According to ML-r2SCAN+rVV10 and r2SCAN, In6Ca15Te5Se18 [Immm, orthorhombic] has a mean longitudinal polar phonon of 23.4 meV.